Values estimated by a neural network for known or invented materials (not calculations).

[ML-DFT (r2SCAN)] SbYB12 [Fm-3m]: rms band velocity at the Fermi level = 8.4 ×10⁵ m/s
[ML-DFT (r2SCAN)] Nb3La2 [C2/c]: rms band velocity at the Fermi level = 2.42 ×10⁵ m/s
[ML-DFT (r2SCAN)] La2RhIn [Cmcm]: rms band velocity at the Fermi level = 3.92 ×10⁵ m/s
[ML-r²SCAN+rVV10] Cd6Te5 [C2/m]: rms band velocity at the Fermi level = 5.83 ×10⁵ m/s
[ML-DFT (r2SCAN)] Lu3VFe8 [R3m]: rms band velocity at the Fermi level = 2.86 ×10⁵ m/s
[ML-DFT (r2SCAN)] SrLa2Zn6In2Sn4 [P4/mmm]: rms band velocity at the Fermi level = 6.59 ×10⁵ m/s
[ML-DFT (r2SCAN)] Al5VAg2 [P-4m2]: rms band velocity at the Fermi level = 4.25 ×10⁵ m/s
[ML-DFT (r2SCAN)] Ca2RhAgAs [P4/mmm]: rms band velocity at the Fermi level = 6.41 ×10⁵ m/s
[ML-DFT (r2SCAN)] Ce2YH6 [I4/mmm]: rms band velocity at the Fermi level = 2.58 ×10⁵ m/s
[ML-DFT (r2SCAN)] NiPd4 [R-3m]: rms band velocity at the Fermi level = 5.03 ×10⁵ m/s
[ML-DFT (r2SCAN)] Hf4Mg5Zr [P4/mmm]: rms band velocity at the Fermi level = 3.80 ×10⁵ m/s
[ML-DFT (r2SCAN)] Hf2Pd8In [C2/m]: rms band velocity at the Fermi level = 4.30 ×10⁵ m/s
[ML-DFT (r2SCAN)] Al2InB2Pd3Pt2 [P63mc]: rms band velocity at the Fermi level = 6.22 ×10⁵ m/s
[ML-DFT (r2SCAN)] Ti5IrAl2 [I4/mmm]: rms band velocity at the Fermi level = 2.40 ×10⁵ m/s
[ML-r²SCAN+rVV10] RaYO [C2/m]: rms band velocity at the Fermi level = 2.99 ×10⁵ m/s
[ML-DFT (r2SCAN)] SrPd4SbAs2 [P4/mmm]: rms band velocity at the Fermi level = 6.27 ×10⁵ m/s